Machine-learning estimates, not calculations

* Pm-3m VTc (110) on I4/mmm CsAuCl3 (112): estimated r2SCAN+rVV10 (remark: this method failed a lab check: work of separation) work of separation 2.4 J/m²
* Ga(010) on Ti-ended Ti5Si3(10−11) (Mn5Si3 structure): estimated r2SCAN+rVV10 (remark: this method has passed no lab check, and failed one on pairs that react) work of separation 3.1 J/m²
* Fm-3m Co2MnSi (111) on P4/nmm ZrSiS (001): estimated r2SCAN+rVV10 work of separation 1.9 J/m²
* film of Ca (001) on HfGeO4 (112): estimated r2SCAN+rVV10 (remark: this method failed a lab check: a work of adhesion's change between two substrates) work of separation 2.7 J/m²
* Pnma Cr3C2(001) on Pc Ag2ZnSiO4(010): estimated r2SCAN+rVV10 (remark: this method failed a lab check: work of separation) work of separation 2.4 J/m²
* P6422 TaSi2 (10-10) on Cmmm Ta5B6 (010): estimated r2SCAN+rVV10 work of separation 4 J/m²
* Pt(111) on Al-ended Ti2AlC(0001) (211 MAX structure): estimated r2SCAN+rVV10 (remark: this method has passed no lab check, and failed one on pairs that react) work of separation 4.9 J/m²
* P21/m ZrTe3(10-1) on F-43m SiGe(110): estimated r2SCAN+rVV10 (remark: this method failed a lab check: work of separation) work of separation 1.4 J/m²